Estimated by a model fitted to DFT

crystal  functional  remark  work of separation [J/m²]
Pnma HfSi(110) on Fm-3m LiBr(100)  surrogate r2SCAN+rVV10  this method failed a lab check: work of separation  0.46
Pa-3 PdSb<sub>2</sub>(110)/Fm-3m TaN(100)  surrogate r2SCAN+rVV10  -  1.7
P4<sub>1</sub>32 Nb<sub>3</sub>Al<sub>2</sub>C(110)/Pm-3m Ca<sub>3</sub>SnO(110)  surrogate r2SCAN+rVV10  this method failed a lab check: work of separation  1.8
Pnnm CaCl<sub>2</sub>(110)/Fm-3m Li<sub>2</sub>Te(111)  surrogate r2SCAN+rVV10  -  0.28
Fm-3m TaN(100) on Fm-3m LiI(100)  surrogate r2SCAN+rVV10  this method failed a lab check: work of separation  0.51
Ti(0001)/MgO(110) (rock salt structure) interface  surrogate r2SCAN+rVV10  this method failed a lab check: a work of adhesion's change between two substrates  2.77
I4/m Nb<sub>4</sub>N<sub>5</sub>(001)/Fm-3m LaSe(100)  surrogate r2SCAN+rVV10  -  1.64
Cmcm ScSi(010) on P42/mmc PtS(112)  surrogate r2SCAN+rVV10  this method failed a lab check: work of separation  2.91
R-3c Ga<sub>2</sub>O<sub>3</sub>(01-12)/P-43m Cu<sub>3</sub>NbS<sub>4</sub>(110)  surrogate r2SCAN+rVV10  -  0.75
P6<sub>2</sub>22 NbGe<sub>2</sub>(10-10)/F-43m BAs(110)  surrogate r2SCAN+rVV10  this method failed a lab check: work of separation  2.5
P6<sub>3</sub>/mmc PtSn(10-11)/Cmme Pb<sub>2</sub>OClF(111)  surrogate r2SCAN+rVV10  this method failed a lab check: work of separation  0.94
cubic HoMg(100) on cubic potassium hexachloroplatinate (110)  surrogate r2SCAN+rVV10  this method failed a lab check: work of separation  3.07
P6<sub>3</sub>/mmc Re(0001)/P-3m1 SrZn<sub>2</sub>As<sub>2</sub>(0001)  surrogate r2SCAN+rVV10  this method failed a lab check: work of separation  2.38
Fm-3m Co2MnAl(111) on F-43m NiMnSb(100)  surrogate r2SCAN+rVV10  -  3.86
Pnma Ru<sub>2</sub>Si(100)/Cmcm TiSi<sub>2</sub>(010)  surrogate r2SCAN+rVV10  -  5.19
P63/mmc Dy(0001) on Pm-3n W(111)  surrogate r2SCAN+rVV10  -  4.24
Pnma SrNbO<sub>3</sub>(101)/P-43m Cu<sub>3</sub>NbSe<sub>4</sub>(100)  surrogate r2SCAN+rVV10  this method failed a lab check: work of separation  1.56
P4/nmm ZrS(001)/Fm-3m Co<sub>2</sub>FeAl(100)  surrogate r2SCAN+rVV10  -  2.08
R-3m Sr<sub>3</sub>P<sub>2</sub>O<sub>8</sub>(0001)/I4/mmm Ba<sub>4</sub>Sb<sub>2</sub>O(101)  surrogate r2SCAN+rVV10  -  0.86
P-3m1 SnS<sub>2</sub>(0001)/P4<sub>2</sub>/mnm GeO<sub>2</sub>(100)  surrogate r2SCAN+rVV10  -  0.17
I-43m Ca<sub>4</sub>Al<sub>6</sub>O<sub>13</sub>(100)/Fm-3m SnTe(100)  surrogate r2SCAN+rVV10  -  0.59
Pm-3m SrHg(110)/I4<sub>1</sub>/amd Mo<sub>2</sub>N(100)  surrogate r2SCAN+rVV10  -  1.85
P4<sub>2</sub>/mnm ZnF<sub>2</sub>(101)/P-31m BaSb<sub>2</sub>O<sub>6</sub>(11-20)  surrogate r2SCAN+rVV10  -  0.97
Ca(111) on N-ended TaN(0001) (tungsten carbide structure)  surrogate r2SCAN+rVV10  this method has passed no lab check, and failed one on pairs that react  4.53
Pm-3m MgAu(111) on P63/mmc Pt2Si3(0001)  surrogate r2SCAN+rVV10  -  2.14
P-3m1 Ac<sub>2</sub>O<sub>3</sub>(01-11)/R-3m RbNdO<sub>2</sub>(0001)  surrogate r2SCAN+rVV10  -  0.17
Pm-3m ScPd<sub>3</sub>(110)/P6<sub>3</sub>/mmc Sr(10-11)  surrogate r2SCAN+rVV10  -  2.68
Fm-3m Rh(100)/P4/mmm MnPt(110)  surrogate r2SCAN+rVV10  -  4.55
Fm-3m Al(100)/Pmmn Cu<sub>3</sub>Sn(100)  surrogate r2SCAN+rVV10  -  2.07
P63/mmc MnBi(10-10) on R-3c InF3(10-14)  surrogate r2SCAN+rVV10  this method failed a lab check: work of separation  1.28
P-3m1 Sc2C(0001) on P6/mmm LaCu2(0001)  surrogate r2SCAN+rVV10  -  2.99
R-3m Ti<sub>5</sub>Al<sub>2</sub>C<sub>3</sub>(0001)/C2/m TaSb<sub>2</sub>(001)  surrogate r2SCAN+rVV10  -  3.91